Estimates for ideal, clean interfaces

## TiTc(100) [Pm-3m]/AuBr(001) [P42/ncm]
estimated r2SCAN+rVV10 results
remark: this method failed a lab check: work of separation
work of interfacial separation: 2.36 J/m^2

## Ag(100) [Fm-3m]/NbPd3(112) [I4/mmm]
estimated r2SCAN+rVV10 results
work of interfacial separation: 2.8 J/m^2